Formula, Space group, Theory, Predicted band gap [eV]
tetragonal YBiF₆ (yttrium bismuth fluoride), P4/mnc, ML-r²SCAN, 5.42
triclinic Zr₆AgO (zirconium silver oxide), P-1, ML-r²SCAN, 0.00
hexagonal LaPd₂Bi intermetallic, P6₃/mmc, ML-r²SCAN, 0.00
Ga4Fe5Ni15, P-1, ML-r²SCAN, 0.00
hexagonal As₉MnNb₂₁S₂₁, P6₃/m, ML-PBEsol, 0.00
Rb2AgAlSb2, Ibam, ML-r2SCAN+rVV10, 0.64
hexagonal Co₉Fe₃La₁₄Pt₇Zn₂₈, P6₃/mmc, ML-r²SCAN, 0.00
monoclinic V₈GaCu₃Ni₄ intermetallic, P2/m, ML-r²SCAN, 0.00
orthorhombic NiO₅PSb, P2₁2₁2₁, ML-r2SCAN+U+rVV10, 3.48
orthorhombic Zr₁₁Zn₅Hg₃Ir intermetallic, Cmmm, ML-r²SCAN, 0.00
tetragonal Sr₃CoTaN₄ (strontium cobalt tantalum nitride), P-42m, ML-r²SCAN, 0.33
Cu4BeAs2, Ibam, ML-r²SCAN, 0.00
orthorhombic Os₂CuSi (osmium copper silicide), Immm, ML-r²SCAN, 0.00
trigonal Ni₅Pt₃ intermetallic, P3m1, ML-r²SCAN, 0.00
Th2Pt2Te, P4/mbm, ML-r²SCAN, 0.00
Mo2Te3, Cmmm, ML-r2SCAN+rVV10, 0.00
NbBSe, R-3m, ML-r2SCAN+rVV10, 0.00
Lu2Cu2Ca, P4/mbm, ML-r2SCAN+rVV10, 0.00
VRhZn, P4/mmm, ML-r²SCAN, 0.00
tetragonal SrZnAs₂ (strontium zinc arsenide), I4/mmm, ML-r²SCAN, 0.00
Zn4PS2Br, I-4, ML-r²SCAN, 2.31
hexagonal NbZn₂MoPd₇ intermetallic, P-62m, ML-r²SCAN, 0.00
monoclinic Hf₂Zn intermetallic, C2/m, ML-r²SCAN, 0.00
Sc2Ni9Au, P4/mmm, ML-r²SCAN, 0.00